HfMg3Al6Pd2 in P2/m, monoclinic by ML-r2SCAN meta-GGA → visible light transmittance of a 10 nm film 16.5 %
Sc2SiCu2 in Immm by ML-r2SCAN meta-GGA → visible light transmittance of a 10 nm film 31.8 %
Ba3Sc in P63/mmc by ML-r2SCAN meta-GGA → visible light transmittance of a 10 nm film 40.1 %
LaY3Ta3Nb2Rh8 in P3m1 by ML-r2SCAN meta-GGA → visible light transmittance of a 10 nm film 21.3 %
Ba4Sr3Y5Ga2 in C2/m, monoclinic by ML-r2SCAN meta-GGA → visible light transmittance of a 10 nm film 37.2 %
BaZn3Sn2 in C2/m by ML-r2SCAN meta-GGA → visible light transmittance of a 10 nm film 16.2 %
La3CS2 in C2/c, monoclinic by ML-r2SCAN meta-GGA → visible light transmittance of a 10 nm film 62.5 %
Hf2Ni5Ga in Pbam, orthorhombic by ML-r2SCAN meta-GGA → visible light transmittance of a 10 nm film 15.9 %
SrCaAl4Zn9Ga2Ag in Pm by ML-r2SCAN meta-GGA → visible light transmittance of a 10 nm film 12.1 %
Sc5Bi4Te in P2/m by ML-r2SCAN+rVV10 → visible light transmittance of a 10 nm film 28.6 %
Y4Zn2CrGa2Si2Ge in Cm by ML-r2SCAN meta-GGA → visible light transmittance of a 10 nm film 22.0 %
Mg3IrAg2In3 in P-62m by ML-r2SCAN meta-GGA → visible light transmittance of a 10 nm film 22.5 %